Approximate values: calculated results with some random noise added.

In approximate PBE0, the metastable transition level above valence band (-1/-2) associated with interstitial O in ferroelectric orthorhombic HfO2 is about 2.4 eV.
The approximate r2SCAN with HSE06 band edges prediction for the electron barrier of TaB on BAs(001) (remark: this method failed its lab check) is 1.13 eV.
Checked the approximate DFT-HSE06 metastable transition level below conduction band (0/-1) for a Si-for-Sc substitution neighboring a vacant Sc site in bixbyite O3Sc2 and got 3.9 eV.
Within approximate r2SCAN+rVV10 with HSE06 band edges, the conduction offset (film less substrate) for the Tm2O3(110)/ErNiSb(110) heterointerface (remark: 4f levels left out) comes to 0.94 eV.
Applied to P63/mmc La(0001) on P63/mmc MoS2(0001) (remark: this method failed a lab check: work of separation), approximate r2SCAN+rVV10 gives the work of separation as 2.0 J/m².
The approximate HSE06 with spin–orbit coupling number for the hole barrier from the first layer into the second of AlSb/In0.0625Ga0.9375Sb on GaAs0.1875Sb0.8125(001) is -0.58 eV.
As for an Al-for-Ti substitution neighboring a Mg-for-Ti substitution in anatase O2Ti (I41/amd, no. 141) (remark: the host may rearrange around Al_Ti–Mg_Ti(0)), the binding energy (positive if they attract) (between neutral defects) with approximate DFT-HSE06 comes out at about 1.64 eV.
The predicted segregation energy (from the interior of Si0.25Ge0.75) for gallium replacing germanium or silicon at the interface between the Ge layer and the Si0.25Ge0.75(001) substrate (2D concentration of 0.79×10¹⁴ atoms per cm²) (remark: the alloy is an ordered stand-in), using approximate DFT-r2SCAN, is -0.18 eV.
